Estimates for ideal, clean interfaces

[ML-r2SCAN+rVV10] film of tetragonal titanium trialuminide (101) on tetragonal molybdenum disilicide (101): interface separation energy = 3.28 J m⁻²
[ML-r2SCAN+rVV10] Pm-3m ScPt(110) on Pm-3m NdCd(100): interface separation energy = 2.3 J m⁻²
[ML-r2SCAN+rVV10] film of α-MoB (001) on cubic Mg3NF3 (100) (remark: this method failed a lab check: work of separation): interface separation energy = 1.14 J m⁻²
[ML-r2SCAN+rVV10] I-42m V3S(110) on Pm-3n Cr3Si(100): interface separation energy = 4.1 J m⁻²
[ML-r2SCAN+rVV10] film of wolframite indium niobate (110) on tetragonal tellurium dioxide (110): interface separation energy = 0.98 J m⁻²
[ML-r2SCAN+rVV10] film of fcc silver (111) on cubic zirconium dodecaboride (111): interface separation energy = 2.46 J m⁻²
[ML-r2SCAN+rVV10] iridium (001) on top of Ta-terminated tantalum diboride (0001) (remark: this method has passed no lab check, and failed one on pairs that react): work of interfacial separation per unit area = 7.18 J m⁻²
[ML-r2SCAN+rVV10] film of cubic HfRu (111) on orthorhombic nickel germanide (101): interface separation energy = 4.1 J m⁻²
[ML-r2SCAN+rVV10] film of cubic cesium hexafluorogermanate (111) on trigonal magnesium iodide (0001): interface separation energy = 0.17 J m⁻²
[ML-r2SCAN+rVV10] film of orthorhombic Gd3NbO7 (010) on layered antiperovskite Na4OI2 (001): interface separation energy = 0.31 J m⁻²
[ML-r2SCAN+rVV10] film of trigonal titanium diselenide (0001) on cubic LaCd (111): interface separation energy = 1.81 J m⁻²
[ML-r2SCAN+rVV10] film of orthorhombic Pt2Ge3 (201) on trigonal Zr5Te6 (11-20): interface separation energy = 1.89 J m⁻²
[ML-r2SCAN+rVV10] film of fcc silver (111) on rhombohedral Pt3Te4 (0001): interface separation energy = 1.12 J m⁻²
[ML-r2SCAN+rVV10] Fm-3m ZrB12(100) on P63/mmc Ta2GaC(0001): interface separation energy = 4.9 J m⁻²
[ML-r2SCAN+rVV10] film of orthorhombic rhodium(III) sulfide (010) on cubic iron monosilicide (110): interface separation energy = 3.18 J m⁻²
[ML-r2SCAN+rVV10] ruthenium aluminide (110) on top of C-terminated Ti3AlC (001) (remark: this method has passed no lab check, and failed one on pairs that react): work of interfacial separation per unit area = 4.12 J m⁻²
[ML-r2SCAN+rVV10] film of pyrochlore bismuth ruthenate (110) on orthorhombic sodium tetrafluoroaluminate (010) (remark: this method failed a lab check: work of separation): interface separation energy = 0.92 J m⁻²
[ML-r2SCAN+rVV10] film of tetragonal BaNb4O6 (001) on fcc gold (111): interface separation energy = 1.34 J m⁻²
[ML-r2SCAN+rVV10] film of cubic Ni3Ge (111) on rhombohedral trinickel diselenide (01-12): interface separation energy = 1.58 J m⁻²
[ML-r2SCAN+rVV10] film of CsCl-type YbIn (111) on CsCl-type TmTl (110): interface separation energy = 1.79 J m⁻²
[ML-r2SCAN+rVV10] film of rhombohedral bismuth telluride (0001) on A-type neodymium oxide (0001): interface separation energy = 0.29 J m⁻²
[ML-r2SCAN+rVV10] film of trigonal zirconium ditelluride (0001) on rhombohedral Ba2PCl (01-12) (remark: this method failed a lab check: work of separation): interface separation energy = 0.47 J m⁻²
[ML-r2SCAN+rVV10] Pbcm TlF(001) on Pnnm RuP2(010): interface separation energy = 0.76 J m⁻²
[ML-r2SCAN+rVV10] film of cubic titanium carbide (100) on orthorhombic LaAsTe (101) (remark: this method failed a lab check: work of separation): interface separation energy = 0.61 J m⁻²
[ML-r2SCAN+rVV10] strontium (111) on top of sodium chloride (001) (remark: this method failed a lab check: a work of adhesion's change between two substrates): work of interfacial separation per unit area = 0.29 J m⁻²
[ML-r2SCAN+rVV10] film of rhombohedral KPrTe2 (0001) on cubic gallium nitride (110): interface separation energy = 0.48 J m⁻²
[ML-r2SCAN+rVV10] film of tetragonal ditantalum silicide (211) on Cu3Au-type PaIr3 (111): interface separation energy = 4.42 J m⁻²
[ML-r2SCAN+rVV10] film of cubic titanium nitride (100) on rhombohedral KDyS2 (10-14) (remark: this method failed a lab check: work of separation): interface separation energy = 0.69 J m⁻²
[ML-r2SCAN+rVV10] film of hexagonal tungsten carbide (11-20) on NiAs-type rhodium monotelluride (10-10): interface separation energy = 1.89 J m⁻²
[ML-r2SCAN+rVV10] film of fcc silver (110) on CsCl-type NdZn (110): interface separation energy = 2.15 J m⁻²
[ML-r2SCAN+rVV10] film of pyrite-type palladium diantimonide (100) on cubic magnesium germanide (110) (remark: this method failed a lab check: work of separation): interface separation energy = 1.22 J m⁻²
[ML-r2SCAN+rVV10] film of rhombohedral nickel(II) sulfide (11-20) on rock-salt cadmium oxide (100) (remark: this method failed a lab check: work of separation): interface separation energy = 0.63 J m⁻²